| formula | space group | case | method | remark | (0/−) CTL above the VBM [eV] |
|---|---|---|---|---|---|
| yttrium orthovanadate | Cmcm | N$_\text{O}$ | ML-DFT-HSE06 | further charges may be stable | 2.33 |
| AgCuCdSiTe4 | I-4 | Al on Si's site | ML-r2SCAN+rVV10 with HSE06 band edges | further charges may be stable | 0.03 |
| Ge$_{2}$ON$_{2}$ | Cmc2$_{1}$ | N$_\text{Ge}$ | ML-r2SCAN with HSE06 band edges | further charges may be stable | 2.88 |
| CdSn$_{2}$P$_{2}$ | P4$_{2}$mc | Si$_\text{P}$ | ML-r2SCAN with HSE06 band edges | further charges may be stable | 0.00 |
| Rb$_{2}$TlSb | P2$_{1}$/m | Sn$_\text{Sb}$ | ML-r2SCAN+rVV10 with HSE06 band edges | further charges may be stable | 0.62 |
| BaCa$_{5}$Se$_{6}$ | C2/m | Ni$_\text{Ca}$ | ML-r2SCAN+rVV10 with HSE06 band edges | further charges may be stable | 1.81 |
| YCuO2 | R-3m | S on O's site | ML-r2SCAN with HSE06 band edges | further charges may be stable | 3.50 |
| orthorhombic La$_{2}$TiO$_{5}$ | - | Al$_\text{Ti}$ | ML-DFT-HSE06 | further charges may be stable | 1.02 |
| AgMgAlSe$_{3}$ | Cm | Ag$_\text{Mg}$ | ML-DFT-HSE06 | further charges may be stable | 0.29 |
| HgLa$_{4}$P$_{4}$Se | R3m | Vac$_\text{Hg}$ | ML-r2SCAN with HSE06 band edges | further charges may be stable | 0.17 |
| Cu2Al2Te3S | C2 | Ni on Te's site | ML-r2SCAN+rVV10 with HSE06 band edges | further charges may be stable | 0.83 |
| MnZn$_{2}$NiSe$_{4}$ | P-1 | Zn$_\text{Se}$ | ML-DD-RSH-CAM | further charges may be stable | 1.82 |
| ordered Mg$_{0.2}$Zn$_{0.8}$S | P3m1 | Cl$_\text{S}$ | ML-r2SCAN with HSE06 band edges | further charges may be stable | 3.39 |
| Ba$_{2}$ZrTiO$_{6}$ | Fm-3m | N$_\text{O}$ | ML-r2SCAN with HSE06 band edges | further charges may be stable | 1.61 |
| FrErCdTe3 | Cmcm, No. 63 | substitutional Ni on the Er site | ML-r2SCAN+rVV10 with HSE06 band edges | further charges may be stable; 4f levels left out | 0.40 |
| scandium oxyfluoride | Fddd | F$_\text{O}$ | ML-r2SCAN+rVV10 with HSE06 band edges | further charges may be stable | 5.86 |
| Ba$_{2}$SrAl$_{2}$As$_{4}$ | C2/m | Vac$_\text{Ba}$ | ML-DFT-HSE06 | further charges may be stable | 0.04 |
| BaAg2GeSe4 | I222 | N on Se's site | ML-DD-RSH-CAM | further charges may be stable | 0.03 |
| beryllium silicon nitride | Pna2$_{1}$ | Li$_\text{Be}$ | ML-DFT-HSE06 | further charges may be stable | 0.70 |
| WO(V$_{2}$O$_{7}$) | C2/m | Nb$_\text{W}$ | ML-r2SCAN+rVV10 with HSE06 band edges | further charges may be stable | 0.89 |
| La$_{2}$(CN$_{2}$)NBr | Cmmm | N$_\text{i}$ | ML-DFT-HSE06 | further charges may be stable | 1.32 |
| stannite Cu$_{2}$CdSnTe$_{4}$ | - | Nb$_\text{Sn}$ | ML-DFT-HSE06 | further charges may be stable | 0.62 |
| SrCaSi$_{4}$N$_{4}$O$_{4}$ | P-1 | Vac$_\text{N}$ | ML-DD-RSH-CAM | further charges may be stable | 5.11 |
| beryllium telluride | P6$_{3}$mc | Cu$_\text{Be}$ | ML-DD-RSH-CAM | further charges may be stable | 0.44 |
| YScO$_{2}$(O$_{2}$) | Cm | N$_\text{O}$ | ML-r2SCAN with HSE06 band edges | further charges may be stable | 2.56 |
| ThTi2O6 | C2/c | Pb on Th's site | ML-r2SCAN+rVV10 with HSE06 band edges | further charges may be stable | 2.03 |
| Ra$_{2}$RhTaO$_{6}$ | I4/m | Rh$_\text{Ta}$ | ML-DFT-HSE06 | further charges may be stable | 0.58 |
| aluminium tantalate | C2/m | W$_\text{Ta}$ | ML-DFT-HSE06 | further charges may be stable | 5.40 |
| GaS$_{2}$ | P-1 | Ga$_\text{S}$ | ML-r2SCAN+rVV10 with HSE06 band edges | further charges may be stable | 1.40 |
| takedaite (tricalcium diborate) | - | Li$_\text{Ca}$ | ML-DD-RSH-CAM | further charges may be stable | 2.29 |
| Mg3Ag8Sn3H2S14 | P-1 | Ag vacancy | ML-r2SCAN+rVV10 with HSE06 band edges | further charges may be stable | 0.21 |
| BaSbO2Cl | Cmcm | As on O's site | ML-DFT-HSE06 | further charges may be stable | 1.91 |